ML estimates for possibly hypothetical materials (not calculations):

formula, space group, system, functional, remark, result
Al4Mo8Ta3Sc9Si12, Pm, -, ML-DFT (r2SCAN), -, bulk modulus 158 GPa
AlCd2NaF8, Cmmm, -, ML-r2SCAN+U, -, electron effective mass 0.55 m_e
amorphous Zr44Fe34Hf22 oxide, -, -, ML-r2SCAN with HSE06's shift, a learned potential made the glass; this method failed a lab check, predicted Tauc optical gap 4.33 eV
"YZrOxNy glass (Y:Zr = 76:24, O:N = 58:42)", -, -, ML-r2SCAN+rVV10, a learned potential made the glass, Young's modulus 113 GPa
NbIr deposited on InAlP2(001), -, -, ML-r2SCAN with HSE06 band edges, this method failed a lab check, electron Schottky barrier 0.97 eV
CoPbF7, P2_1, -, ML-r2SCAN+rVV10, -, formation energy per atom -2.12 eV/atom
CdBaP2O7, P-1, -, ML-hybrid DFT (HSE06), -, predicted band gap E_g 5.78 eV
Zr4As2PS, P2/m, -, ML-r2SCAN+rVV10, -, intraband plasma frequency 4.64 eV
CdCaLi4Si2Se4S4, Pmn2_1, -, ML-hybrid DFT (HSE06), -, predicted band gap E_g 3.56 eV
P63/mmc MoTe2(0001) on Fm-3m Cs2PbCl6(111), -, -, ML-r2SCAN+rVV10, this method failed a lab check, work of separation per unit area 0.29 J m-2
Ge0.23Te0.39Se0.38 glass, -, -, ML-r2SCAN+rVV10, a learned potential made the glass, Young's modulus 16.8 GPa
NdSmBi14O24, P1, Si on Bi's site, ML-hybrid DFT (HSE06), further charges may be stable; 4f levels left out, ε(0/-) − E_v 2.95 eV